Machine-learning estimates, not calculations

Ti₉Se₂(100) on a cubic HfO₂(110) substrate; ML-r²SCAN+rVV10 (remark: this method failed a lab check: work of separation); ideal work of separation: 2.53 J/m2
W-terminated tungsten carbide-structured WC(0001) with an Ir(001) overlayer; ML-r²SCAN+rVV10 (remark: this method has passed no lab check, and failed one on pairs that react); ideal work of separation: 6.42 J/m2
P-6m2 ZrTe(10-10) on Fd-3m YPt2(100); ML-r²SCAN+rVV10; ideal work of separation: 1.52 J/m2
NbRuSb(100) on a SiC(100) [F4̄3m] substrate; ML-r²SCAN+rVV10; ideal work of separation: 4.3 J/m2
Mo₂B(001) on a Hf(0001) substrate; ML-r²SCAN+rVV10; ideal work of separation: 4.97 J/m2
B₁₃C₂(0001) on an AgScO₂(0001) substrate; ML-r²SCAN+rVV10 (remark: this method failed a lab check: work of separation); ideal work of separation: 2.19 J/m2
Fddd TiSi2(001) on Fm-3m ZrO2(111); ML-r²SCAN+rVV10 (remark: this method failed a lab check: work of separation); ideal work of separation: 1.37 J/m2
TmTl(110) on a ThSe₂(100) substrate; ML-r²SCAN+rVV10 (remark: this method failed a lab check: work of separation); ideal work of separation: 1.25 J/m2
MnPt(110) on a RbTmO₂(101̄1) substrate; ML-r²SCAN+rVV10 (remark: this method failed a lab check: work of separation); ideal work of separation: 0.59 J/m2
TiGa₃(112) on an Ag₂O₃(010) substrate; ML-r²SCAN+rVV10 (remark: this method failed a lab check: work of separation); ideal work of separation: 6.64 J/m2
Fm-3m PbSe(100) on P-31m CdAs2O6(10-10); ML-r²SCAN+rVV10; ideal work of separation: 0.73 J/m2
Li₂O(111) on a GaAs(110) substrate; ML-r²SCAN+rVV10; ideal work of separation: 0.3 J/m2
MoC(101̄0) on an AgBr(100) substrate; ML-r²SCAN+rVV10 (remark: this method failed a lab check: work of separation); ideal work of separation: 1.15 J/m2
P6/mmm HfB2(10-11) on P63/mmc Mo2GaC(0001); ML-r²SCAN+rVV10; ideal work of separation: 4.91 J/m2
rutile-structured ZnF₂(110) with a CoAl(110) overlayer; ML-r²SCAN+rVV10 (remark: this method failed a lab check: a work of adhesion's change between two substrates); ideal work of separation: 0.73 J/m2
Pm-3m ScPt(110) on Cmcm BaPd(010); ML-r²SCAN+rVV10; ideal work of separation: 1.4 J/m2
GeSe(100) on a Si(100) substrate; ML-r²SCAN+rVV10; ideal work of separation: 1.02 J/m2
Pt(110) on a RbLaO₂(101̄4) substrate; ML-r²SCAN+rVV10 (remark: this method failed a lab check: work of separation); ideal work of separation: 1.6 J/m2
Pm-3n V3Sn(100) on Fm-3m TiN(100); ML-r²SCAN+rVV10; ideal work of separation: 2.79 J/m2
antifluorite-structured Na₂O(111) with an In(101) overlayer; ML-r²SCAN+rVV10 (remark: this method failed a lab check: a work of adhesion's change between two substrates); ideal work of separation: 0.59 J/m2
Ta₂Se(001) on an YPt₃(100) substrate; ML-r²SCAN+rVV10; ideal work of separation: 1.52 J/m2
P213 PtAl(110) on P63/mmc Ho(10-11); ML-r²SCAN+rVV10; ideal work of separation: 3.6 J/m2
RuAl(110) on ThO2(111) (fluorite structure); ML-r²SCAN+rVV10 (remark: this method failed a lab check: a work of adhesion's change between two substrates); ideal work of separation: 1.27 J/m2
rock salt-structured KBr(001) with a Pt(001) overlayer; ML-r²SCAN+rVV10 (remark: this method failed a lab check: a work of adhesion's change between two substrates); ideal work of separation: 0.67 J/m2